ML BiOCl/TaN(110) interface | ML-r2SCAN+rVV10 | unrelaxed work of separation 2.50 J/m²
YRhGaAl4 in Ia-3d | ML-r2SCAN meta-GGA | plasma frequency 4.26 eV
PrRuO4 in P21/c | ML-r2SCAN+U | shear modulus 64 GPa
junction between AlxGa1−xAs (x = 0.9375) and InxGa1−xAs (x = 0.1875), pseudomorphic on InP(001) | ML-HSE06 with spin–orbit coupling (remark: this method failed a lab check) | hole barrier from the first layer into the second -0.47 eV
ML α-In2Se3 (octahedral In down)/Cu(100) interface | ML-r2SCAN+rVV10 | unrelaxed work of separation 1.58 J/m²
L-cysteine form I (C3H7NO2S) | ML-r2SCAN and r2SCAN+rVV10 | static permittivity 4.17
Pb3S2F2 in I213, Pb vacancy | ML-r2SCAN with HSE06 band edges (remark: further charges may be stable) | transition level above valence band (0/-1) 0.40 eV
SrO-terminated SrTiO3(001)–W(110) interface | ML-r2SCAN+rVV10 with HSE06 band edges | electron barrier 0.05 eV